Estimates, from a fitted model

ML-estimated φ [eV]:
CrPdSe4: 5.15
Hf5In3 (P63/mcm, hexagonal): 4.17
Te4Ta2Ge: 4.47
La0.15Sr0.85B6: 2.82
KSn13: 3.98
Nd0.75Mo0.25: 3.16
As0.8P0.2: 4.66
ScSn: 4.09
Te0.63Se0.37: 4.98
LaPt5.274Ni0.586: 4.47
Ba3Mn2O7: 3.83
La0.94Ba0.06: 3.03
DyMgGaNi: 3.70
Gd0.8Dy0.2: 3.15
Ti0.9Hf0.1C0.96: 4.33
BiSbTe1.85Se1.15: 5.06
Zn1.86Sn0.14N2: 4.79
H7C2CuBrN4 (P-1, triclinic): 5.43
NaZn2O4: 4.71
CaOs2As2: 3.01
MnB6 (Pm-3m, cubic): 4.80
Si2Rh: 4.83
Mn3Br2O8: 5.97
Li9ErAs4: 3.25